Formula; Space group; Method; Static dielectric constant
Ba3GeP3; #14; ML-r²SCAN and r²SCAN+rVV10; 21.2
Cu2Sc2Pt4O13; #11; ML-r²SCAN and HSE06; 12.7
Eu2HfPH7Se5O6; P-1; ML-r²SCANh; 9.9
Al4Sb2O11; #114; ML-r²SCAN+U, with HSE06's ε∞; 9.1
Ba4HfAs4; #218; ML-r²SCAN; 16.6
MgSiNP; I212121; ML-r²SCAN; 9.7
Li16Ti3PbO16; C2/m; ML-r²SCAN; 20.4
Cs2CoSe2; #72; ML-r²SCAN+rVV10 and HSE06; 7.4